Machine-learning estimates, not calculations

compound  method  remark  W_sep [J/m^2]
Fm-3m Ir(110) on R-3 CaSnO3(0001)  estimated r2SCAN+rVV10  this method failed a lab check: work of separation  1.21
Cr3C2(001) on top of Cu3Sn(001)  estimated r2SCAN+rVV10  -  3.05
ScB2(11-20) on top of TiGa3(112)  estimated r2SCAN+rVV10  -  3.32
FeAl6(100) on top of GdAlO3(100)  estimated r2SCAN+rVV10  this method failed a lab check: work of separation  1.41
Mg(0001) on top of Pt5Se4(001)  estimated r2SCAN+rVV10  -  1.88
TiAl(101) on Ta-ended Ta2N(0001) (ε-Fe2N structure)  estimated r2SCAN+rVV10  this method has passed no lab check, and failed one on pairs that react  4.79
ZrH2(101) on top of AgAlO2(10-10)  estimated r2SCAN+rVV10  this method failed a lab check: work of separation  1.56
WC(10-11) on top of TaN(10-10) [P-6m2]  estimated r2SCAN+rVV10  -  3.52
Mo(110) on top of Ti2C(110)  estimated r2SCAN+rVV10  -  4.21
Ba2HfS4(001) on top of BP(110)  estimated r2SCAN+rVV10  -  0.51
Aem2 Bi2TeO5(100) on R-3m NaYS2(10-14)  estimated r2SCAN+rVV10  -  0.64
P4/mmm NbRu(111) on I4/mmm ZrAl3(101)  estimated r2SCAN+rVV10  -  4.41